Rough figures, taken from calculations and perturbed at random.

With exchange and correlation described by approximate HSE, the complex binding energy (neutral pair from neutral constituents, positive means attraction) for a niobium-for-hafnium substitution neighboring a barium-for-hafnium substitution (Nb_Hf–Ba_Hf) in monoclinic HfO₂ (No. 14) (remark: the host may rearrange around Ba_Hf(0)) is 3.14 eV.
Based on approximate HSE, the complex binding energy (neutral pair from neutral constituents, positive means attraction) for a tin-for-germanium substitution neighboring a tin-for-germanium substitution (Sn_Ge–Sn_Ge) in zinc-blende Si₀.₅Ge₀.₅ (No. 216, atomically ordered alloy) (remark: Sn_Ge–Sn_Ge(0) can rearrange into a lower defect; Sn_Ge(0) can rearrange into a lower defect) is estimated at -0.01 eV.
The predicted complex binding energy (neutral pair from neutral constituents, positive means attraction) for the tin vacancy neighboring a nitrogen-for-oxygen substitution (V_Sn–N_O) in α-SnO, using approximate HSE, is about -1.2 eV.
The short answer is that the approximate HSE complex binding energy (neutral pair from neutral constituents, positive means attraction) for interstitial hydrogen neighboring a chlorine-for-carbon substitution (Hᵢ–Cl_C) in 4H-SiC (No. 186) is 2.5 eV.
Result for Mo on W's site next to a vacancy of W in 2H-WSe2 (P63/mmc), approximate HSE level, complex binding energy (neutral pair from neutral constituents, positive means attraction): about 0.4 eV.
In this work, the complex binding energy (neutral pair from neutral constituents, positive means attraction) for Ag on Zn's site next to a vacancy of Zn in wurtzite ZnO (P63mc) at the approximate HSE level is about 1.0 eV.
For the complex binding energy (neutral pair from neutral constituents, positive means attraction) for interstitial hydrogen neighboring an antimony-for-germanium substitution (Hᵢ–Sb_Ge) in argutite (GeO₂), the approximate HSE value is about -0.40 eV.
